V4W (I4/m) by ML-DFT-r2SCAN => electrical resistivity at 300 K 29.6 μΩ·cm
Sr2LaAs4 (Fdd2), at 300 K by ML-r2SCAN+rVV10 => isotope-pure lattice thermal conductivity (LTC) 1.80 W m-1 K-1